# A fitted model's guesses for known or invented materials (not calculations)

ML-r2SCAN gives Ga2AgPd3Au2 (space group I4/mmm) an interband ε2 (1 eV) of 26.1.
ML-r2SCAN predicts that Sc2TlB2 (space group Cmmm) has an interband ε2 (1 eV) of 19.3.
ML-r2SCAN predicts that Hf4SiC3 (space group P63/mmc) has an interband ε2 (1 eV) of 19.4.
ML-r2SCAN predicts that Mg8InSnAu10 (space group Pc) has an interband ε2 (1 eV) of 56.
ML-r2SCAN gives Au12PtSn3 (space group P4/mmm) an interband ε2 (1 eV) of 36.3.
ML-r2SCAN predicts that Ni3Bi2 (space group Ibam) has an interband ε2 (1 eV) of 39.6.
ML-r2SCAN predicts that ZrPd4Zn2Ge (space group P4/mmm) has an interband ε2 (1 eV) of 23.0.
ML-r2SCAN gives Pt5Al3 (space group Cmmm) an interband ε2 (1 eV) of 27.4.
ML-r2SCAN gives Sc2Cr5As4Pt2Rh3 (space group Pnma) an interband ε2 (1 eV) of 30.5.
ML-r2SCAN gives Pd6PSe3Sb2 (space group C2/m) an interband ε2 (1 eV) of 41.1.
ML-r2SCAN gives HfZr2Ni2Rh2P4 (space group Pm) an interband ε2 (1 eV) of 24.8.
ML-r2SCAN predicts that Ta2W5Pt5 (space group C2/m) has an interband ε2 (1 eV) of 51.2.
ML-r2SCAN gives SrCoRhSi2 (space group I-4m2) an interband ε2 (1 eV) of 23.8.
ML-r2SCAN predicts that Hf2Nb3Ga4 (space group P21/c) has an interband ε2 (1 eV) of 33.4.
ML-r2SCAN gives CaTi2Cu2Al7 (space group R-3m) an interband ε2 (1 eV) of 33.5.
ML-r2SCAN predicts that Zr6TaIn (space group Amm2) has an interband ε2 (1 eV) of 51.3.